Estimates, from a fitted model

For each compound: ML-estimated band gap energy [eV]; ML-estimated thermal conductivity [W/(m K)]
Ga2CsSe2I15 | 1.6, 0.462
Pb0.98SeSn0.02 | 0.18, 1.59
Eu2V3Se5O18 | 2.4, 1.90
Sm3ClO4 | 4.8, 3.27
K1.98Rb0.02ReI6 | 1.5, 0.58
SrGeSb2Te5 | 0.55, 0.55
CaSnTe2 | 0.67, 1.07
TaGdS4 | 1.5, 1.66